Neither calculated nor measured, every value below is a machine-learned model's estimate of what the named method would find. Some random noise has been added.

Note that the estimated HSE06 binding energy for the 1NN complex of substitutional P on the Ge site with the Ru_i defect in SiGe, ordered as zinc blende (the real alloy is random) (remark: all defects neutral) is 0.8 eV.
Property: pairing energy (isolated neutral defects minus neutral pair, positive if bound); system: the Al interstitial and the Ba_Ge substitutional defect on neighbouring sites in Ge; estimated HSE06 value: 3.0 eV.
Note on a defect pair in SiGe, ordered as zinc blende (the real alloy is random) with the Pd_Ge substitutional defect next to Ag substituting for Ge (remark: all defects neutral): pair binding energy with estimated HSE06 is 0.38 eV.
Result for a pair of adjacent defects in SiGe, ordered as zinc blende (the real alloy is random) comprising Hf substituting for Si and Bi substituting for Ge, estimated HSE06 level, defect-pair binding energy (all species neutral, positive for attraction): 1.40 eV.
The entry for a complex of the Zr-on-Si substitution and Al substituting for Si at nearest-neighbour separation in SiGe (F-43m) records the estimated HSE06 association energy (energy released on pairing, with all species neutral) as 0.32 eV.
According to estimated HSE06, the total neutral-cluster binding energy for the P2BeV cluster in germanium equals 4.0 eV.
System: an interstitial Fe atom directly beside substitutional Fe on the Ge site in germanium; functional: estimated HSE06; pair stabilization energy (energy saved by combining two neutral defects into a neutral complex): 2.1 eV.
Our estimated HSE06 estimate of the total binding energy (energy released on assembling the neutral cluster from isolated neutral defects) for the SSb3V cluster in Si is about 7.34 eV.
Estimated HSE06 stepwise interstitial binding energy for the Cl interstitial attached to the Sb3V complex in silicon (remark: all defects neutral): 2.2 eV.
Here the neutral-pair binding energy (positive when the pair is more stable than its separate neutral parts) for Cr substituting for Ge and the Cu_Ge substitutional defect side by side in SiGe, ordered as zinc blende (the real alloy is random) is given by estimated HSE06 as 0.7 eV.
According to estimated HSE06, the sequential binding energy (energy with which the preformed neutral cluster holds one further neutral interstitial) for one N atom in an interstitial position bound to a single Se4V defect in silicon equals about 0.6 eV.
Within the estimated HSE06 approximation, the pair binding energy for As on the Ge sublattice and a single Au interstitial in adjacent positions in the SiGe, ordered as zinc blende (the real alloy is random) lattice (remark: all defects neutral) takes the value 0.3 eV.
